Estimated by a model fitted to DFT

At the surrogate r²SCAN+rVV10 level, Cr(110)/rock salt-structured SrO(001) (remark: this method failed a lab check: a work of adhesion's change between two substrates) shows an interfacial work of separation of 1.2 J m⁻².
According to surrogate r²SCAN+rVV10, the MoB(001) [I4<sub>1</sub>/amd]/SrP(10-10) [P-62m] interface (remark: this method failed a lab check: work of separation) has an interfacial work of separation of 2.16 J m⁻².
According to surrogate r²SCAN+rVV10, the NbPd<sub>3</sub>(101) [I4/mmm]/LiTl(110) [Pm-3m] interface has an interfacial work of separation of 2.58 J m⁻².
According to surrogate r²SCAN+rVV10, F-43m NbRuSb(100) on Ibam SiSe2(010) has an interfacial work of separation of 1.6 J m⁻².
According to surrogate r²SCAN+rVV10, the Co<sub>2</sub>MnGe(100) [Fm-3m]/NbN(10-10) [P-6m2] interface has an interfacial work of separation of 3.66 J m⁻².
At the surrogate r²SCAN+rVV10 level, the InSb(100) [F-43m]/MgBr<sub>2</sub>(0001) [P-3m1] interface shows an interfacial work of separation of 0.17 J m⁻².
According to surrogate r²SCAN+rVV10, the ZnAl<sub>2</sub>Se<sub>4</sub>(100) [I-4]/SrWO<sub>4</sub>(001) [I4<sub>1</sub>/a] interface has an interfacial work of separation of 0.25 J m⁻².
According to surrogate r²SCAN+rVV10, the TiAl(101) [P4/mmm]/SnWO<sub>4</sub>(010) [Pnna] interface (remark: this method failed a lab check: work of separation) has an interfacial work of separation of 1.3 J m⁻².
At the surrogate r²SCAN+rVV10 level, the PdCoO<sub>2</sub>(01-15) [R-3m]/ScAl<sub>3</sub>(100) [Pm-3m] interface shows an interfacial work of separation of 3.93 J m⁻².
At the surrogate r²SCAN+rVV10 level, CuAu(101) on Ta-ended TaN(0001) (ε-TaN structure) (remark: this method has passed no lab check, and failed one on pairs that react) shows an interfacial work of separation of 4.52 J m⁻².
At the surrogate r²SCAN+rVV10 level, the LaPb<sub>3</sub>(100) [Pm-3m]/ScAlO<sub>3</sub>(100) [Pnma] interface (remark: this method failed a lab check: work of separation) shows an interfacial work of separation of 1.42 J m⁻².
At the surrogate r²SCAN+rVV10 level, I4/mcm Fe2B(101) on Fm-3m Au(100) shows an interfacial work of separation of 2.9 J m⁻².
According to surrogate r²SCAN+rVV10, Pt(111)/rhombohedral trifluoride-structured AlF<sub>3</sub>(11−20) (remark: this method failed a lab check: a work of adhesion's change between two substrates) has an interfacial work of separation of 0.32 J m⁻².
According to surrogate r²SCAN+rVV10, W(110)/δ-MoN-structured MoN(0001) (remark: this method has passed no lab check, and failed one on pairs that react) has an interfacial work of separation of 4.92 J m⁻².
At the surrogate r²SCAN+rVV10 level, Fm-3m Ni(100) on P3221 SiO2(01-11) (remark: this method failed a lab check: work of separation) shows an interfacial work of separation of 2.04 J m⁻².
According to surrogate r²SCAN+rVV10, Pm-3m NiAl(110) on P63/mmc Re(10-10) has an interfacial work of separation of 4.15 J m⁻².
According to surrogate r²SCAN+rVV10, the TaN(10-10) [P-6m2]/PdTe(10-10) [P6<sub>3</sub>/mmc] interface has an interfacial work of separation of 0.58 J m⁻².
According to surrogate r²SCAN+rVV10, the Mn<sub>2</sub>Au(001) [I4/mmm]/YOF(0001) [R-3m] interface (remark: this method failed a lab check: work of separation) has an interfacial work of separation of 0.66 J m⁻².
At the surrogate r²SCAN+rVV10 level, the NiSi<sub>2</sub>(110) [Fm-3m]/YSi<sub>2</sub>(11-20) [P6/mmm] interface shows an interfacial work of separation of 1.45 J m⁻².
According to surrogate r²SCAN+rVV10, the Hf<sub>2</sub>S(10-10) [P6<sub>3</sub>/mmc]/Si(111) [Fd-3m] interface (remark: this method failed a lab check: work of separation) has an interfacial work of separation of 2.32 J m⁻².
According to surrogate r²SCAN+rVV10, the ZrC(100) [Fm-3m]/NbGe<sub>2</sub>(10-10) [P6<sub>2</sub>22] interface has an interfacial work of separation of 2.41 J m⁻².
At the surrogate r²SCAN+rVV10 level, the Ca(100) [Fm-3m]/Hf(0001) [P6<sub>3</sub>/mmc] interface shows an interfacial work of separation of 1.86 J m⁻².
According to surrogate r²SCAN+rVV10, Pnnm NiSb2(110) on Pnma PtGe(001) has an interfacial work of separation of 1.86 J m⁻².
According to surrogate r²SCAN+rVV10, the Co<sub>2</sub>MnSi(110) [Fm-3m]/AuZn(111) [Pm-3m] interface has an interfacial work of separation of 2.66 J m⁻².
According to surrogate r²SCAN+rVV10, the VN(100) [Fm-3m]/MnAl(001) [P4/mmm] interface has an interfacial work of separation of 4.14 J m⁻².
According to surrogate r²SCAN+rVV10, Cmce Ga(111) on Pnma LaAsTe(001) (remark: this method failed a lab check: work of separation) has an interfacial work of separation of 1.03 J m⁻².
According to surrogate r²SCAN+rVV10, the TiSi(110) [Pnma]/AgGaTe<sub>2</sub>(110) [I-42d] interface (remark: this method failed a lab check: work of separation) has an interfacial work of separation of 1.1 J m⁻².
At the surrogate r²SCAN+rVV10 level, Fm-3m Cs2PtCl6(110) on P2/c ScTaO4(110) shows an interfacial work of separation of 0.34 J m⁻².
At the surrogate r²SCAN+rVV10 level, Ru(0001)/ζ-Fe2N-structured Mo<sub>2</sub>C(111) (remark: this method has passed no lab check, and failed one on pairs that react) shows an interfacial work of separation of 4.28 J m⁻².
At the surrogate r²SCAN+rVV10 level, the LaPd<sub>3</sub>(111) [Pm-3m]/Mo<sub>2</sub>C(101) [Pbcn] interface shows an interfacial work of separation of 2.87 J m⁻².
According to surrogate r²SCAN+rVV10, the Sc<sub>5</sub>Ge<sub>3</sub>(0001) [P6<sub>3</sub>/mcm]/Co<sub>2</sub>FeAl(111) [Fm-3m] interface has an interfacial work of separation of 3.57 J m⁻².
At the surrogate r²SCAN+rVV10 level, Pt(111) on ReB2(11−20) (rhenium diboride structure) (remark: this method has passed no lab check, and failed one on pairs that react) shows an interfacial work of separation of 4.84 J m⁻².